ML-DFT (r2SCAN) gives Sc3RhFeIn3Ge (P-6) a wavelength of the reflectance dip of 492 nm.
ML-DFT (r2SCAN) predicts that Bi1 Mg23 Y6 (Fm-3m) has a wavelength of the reflectance dip of 593 nm.
ML-DFT (r2SCAN) gives Al1 Er1 Sn1 (P1) a wavelength of the reflectance dip of 551 nm.
ML-r2SCAN+rVV10 predicts that Hg1 Y2 (I4/mmm) has a wavelength of the reflectance dip of 557 nm.
ML-DFT (r2SCAN) predicts that Ir1 Pt3 Ti1 (Cmcm) has a wavelength of the reflectance dip of 626 nm.
ML-DFT (r2SCAN) predicts that Ba2Se3Ga6 (P-62m) has a wavelength of the reflectance dip of 510 nm.
ML-DFT (r2SCAN) predicts that Ba15 I13 La4 S3 Tl3 (I4/m) has a wavelength of the reflectance dip of 477 nm.
ML-DFT (r2SCAN) gives CsMo2P2 (I4/mmm) a wavelength of the reflectance dip of 565 nm.
ML-DFT (r2SCAN) predicts that Cu1 Mo1 Ti1 V1 (P4mm) has a wavelength of the reflectance dip of 451 nm.
ML-DFT (r2SCAN) predicts that S1 Si1 Y1 (Cmcm) has a wavelength of the reflectance dip of 449 nm.
ML-DFT (r2SCAN) predicts that Ca1 Co1 In1 Mg2 (P4/mmm) has a wavelength of the reflectance dip of 537 nm.
ML-DFT (r2SCAN) gives C1 N1 Nb4 Ti2 (P-3m1) a wavelength of the reflectance dip of 474 nm.
ML-DFT (r2SCAN) gives Ag4 Au2 In1 Nb1 Ti2 (P4/mmm) a wavelength of the reflectance dip of 463 nm.
ML-DFT (r2SCAN) gives Al2 In1 Nb1 Se7 V1 (P4/mmm) a wavelength of the reflectance dip of 573 nm.
ML-r2SCAN+rVV10 gives Ba2 Pt3 S1 Zn4 (P-4m2) a wavelength of the reflectance dip of 459 nm.
ML-DFT (r2SCAN) predicts that HfRh5Zn7 (Imm2) has a wavelength of the reflectance dip of 482 nm.